Neural-network predictions for possibly hypothetical materials.

[an ML model of the study of adsorption in HSE06 (starting from r2SCAN's structures)] IrAg2 (Fm-3m), (111) surface: energy of adsorption of CO from the Heyd–Scuseria–Ernzerhof (HSE06) functional = -1.88 eV
[ML-r2SCAN+rVV10] Li2PuI2Cl2 (I4/mmm): estimated band-gap energy = 0.12 eV
[ML-r2SCAN] Na2S2O7 (P-1), Na–S exchange defect, charge: 0: defect formation energy E_form of a closely spaced antisite pair = 4.31 eV
[ML-r2SCAN+rVV10] IrO2 (110)/1L MoSSe (S side down) junction: work of separation without relaxation = 0.52 J/m²